ZnLiAs (P4/nmm, #129) by ML-r²SCAN → optical permittivity ε_opt 10.2
Ca2ZnN2(001) grown on hexagonal BN(0001), fit 2 by ML-r2SCAN+rVV10 with HSE06 band edges → valence band offset E_v(film) − E_v(substrate) 4.11 eV
Lu2Te5 (Cmcm), (100) surface by ML-r²SCAN → ΔE_H* (r2SCAN) 0.69 eV
β-Al1.5In0.25Ga0.25O3/β-AlIn0.25Ga0.75O3 on β-Al0.75Ga1.25O3(001) by an ML model of a dielectric-dependent hybrid+SOC (remark: this method failed a lab check) → conduction band offset E_c(second layer) − E_c(first layer) -0.35 eV